Q: What does ML-DFT (r2SCAN) give for Cr2S3 [R-3]?
A: The vibrational free energy (1000 K) is -277 meV/atom.

Q: What does ML-r2SCAN+U give for InCu3Co4O12 [Im-3]?
A: The vibrational free energy (1000 K) is -155 meV/atom.